However they are worded, all statements below give machine-learned estimates of the named method's results, not calculations or measurements. Some random noise has been added.

Based on estimated HSE06, the interstitial trapping energy for the complex formed when the Ni_i defect joins a cluster of one In substituted next to a vacancy in diamond cubic Si (Fd-3m) (remark: all defects neutral) is estimated at 2.9 eV.
Density functional theory with estimated r2SCAN puts the separation energy per unit area (after relaxation, impurity kept on the side that minimizes the energy) for a layer of Rh(111) on a substrate of rock salt-type LiF(001) with B at 5.8 atoms per nm² sandwiched between them (remark: not checked against measurements) at 0.3 J/m².
For a complex of a substitutional O dopant and a substitutional Fe dopant in diamond cubic Si, the binding energy Eb for neutral pair from neutral constituents (isolated defects minus complex) expected from estimated HSE06 is 1.63 eV.
Result for the Au(111)/fluorite-type CeO$_2$(110) junction incorporating O at a dose of 2.4e14 cm^-2 (remark: this method failed a lab check: a work of adhesion's change between two substrates), estimated r2SCAN+rVV10 level, relaxed work of adhesion: 1.00 J/m².
Property: binding energy (positive if they attract) (between neutral defects); system: a substitutional Ti impurity paired with a substitutional Mg impurity in diamond cubic silicon; estimated HSE06 value: 1.55 eV.
According to estimated r2SCAN, the segregation energy (final minus initial energy as the dopant leaves the semiconductor interior for the best interface site) for the Cu_i defect at an interface site in the Hf$_3$Si$_2$/Si(100) stack (remark: an idealized interface) equals -1.53 eV.
If you need the binding energy (positive if bound) for neutral defects for a nearest-neighbor Cl<sub>O</sub>–As<sub>O</sub> pair in C-type yttrium(III) oxide, estimated HSE06 gives 3.1 eV.
With exchange and correlation described by estimated r2SCAN, the segregation energy for substitutional In at the interface of Si(100) with an overlayer of Ti (remark: an idealized interface) is -1.45 eV.
When Bi on Ge's site next to Se on Ge's site in diamond-cubic Ge (Fd-3m) is treated with estimated HSE06, the binding energy of the complex for neutral pair from neutral constituents (energy cost of separating the pair) is 1.14 eV.
For the interface segregation energy of B on the Ge sublattice at the boundary between Ge(110) and a film of EuSi$_2$ (ThSi2 type) (remark: an idealized interface), estimated r2SCAN yields -1.1 eV.
The value we adopt for the estimated r2SCAN work of separation of the TiN(001)/Ti-terminated 312 MAX-type Ti$_3$SiC$_2$(0001) interface after the addition of 2.1 C atoms per square nanometre (remark: not checked against measurements) is about 2.1 J/m².
The estimated HSE06 pairing energy (positive means attraction) for neutral defects for Ta substituting for Ge next to Bi substituting for Ge in zinc-blende SiGe (F-43m, no. 216, ordered alloy phase) is 0.6 eV.
[estimated r2SCAN] The minimum segregation energy (interface minus semiconductor interior, at the most favourable site) for As at a site normally held by Si at the interface between HfGe (FeB type) and Si(111) (remark: an idealized interface) is -0.7 eV.
Note that the estimated HSE06 association energy for neutral defects (isolated defects minus complex) for the C$_\text{i}$–Mn$_\text{i}$ pair in silicon is 1.6 eV.
